Estimated by a model fitted to DFT

ML-estimated r2SCAN+rVV10 gives RbErS2(0001) deposited on Bi4O7(010) a work of separation of 0.94 J/m².
ML-estimated r2SCAN+rVV10 predicts that Fm-3m Ag(110) on I4/mcm Pt3Ge(112) has a work of separation of 2.55 J/m².
ML-estimated r2SCAN+rVV10 gives monoclinic MoO2(10-1) deposited on TaNi3(001) a work of separation of 2.2 J/m².
ML-estimated r2SCAN+rVV10 predicts that YB2(10-11) deposited on AlInAs2(100) [zincblende (110)] (remark: this method failed a lab check: work of separation) has a work of separation of 1.66 J/m².
ML-estimated r2SCAN+rVV10 gives RbErO2(0001) deposited on Ba3P4(010) a work of separation of 0.3 J/m².
ML-estimated r2SCAN+rVV10 gives Pd3S(110) deposited on HfGe2(010) a work of separation of 3.31 J/m².
ML-estimated r2SCAN+rVV10 predicts that NdCd(100) deposited on PtSe2(0001) has a work of separation of 2.42 J/m².
ML-estimated r2SCAN+rVV10 gives P63/mmc LiO(11-20) on Ama2 Sr2GeSe4(010) a work of separation of 1 J/m².
ML-estimated r2SCAN+rVV10 predicts that Fm-3m La(100) on P63/mmc Mo2GaC(0001) has a work of separation of 3.29 J/m².
ML-estimated r2SCAN+rVV10 gives ZnSnAs2(100) deposited on BaHfN2(001) a work of separation of 1.11 J/m².
ML-estimated r2SCAN+rVV10 gives SrGd2O4(100) deposited on CdBr2(0001) a work of separation of 0.3 J/m².
ML-estimated r2SCAN+rVV10 predicts that Ta2C(10-10) deposited on Ru(10-10) has a work of separation of 6.52 J/m².